# ML estimates for possibly hypothetical materials (not simulated directly)

Formula  Space group  Case  Functional  Remark  Result
BaCd2Sb2  No. 164  O substituting for Sb, in the growth limit that most favours this defect  ML-r2SCAN+rVV10 with HSE06 band edges  further charges may be stable  formation energy with Fermi level in mid gap 1.97 eV
MnZrF6  R-3  -  ML-r2SCAN+U and HSE06  -  static permittivity 6.55
Sr4Cu3Si  No. 187  neutral vacancy on the Si sublattice, in the silicon-rich limit  ML-r²SCAN  -  defect formation energy 1.84 eV
Sr3AlInWO9  No. 225  -  ML-r2SCANh  -  electronic permittivity 3.92
SrGe4S9  No. 2  -  ML-r²SCAN  -  mean linear thermal expansion at 300 K 14.6 ppm/K
P-3m1 Sm2O2S(0001) on Pn-3m TeC2N4(110)  -  -  ML-r2SCAN+rVV10 with HSE06 band edges  4f levels left out  valence offset (film less substrate) 0.35 eV
MgBe7Te8  No. 216  (110)-oriented surface, from the bulk band edges  ML-HSE06  -  ionization energy 5.63 eV
AgAlSnS4  Imma  -  ML-r²SCAN  -  static permittivity 12.1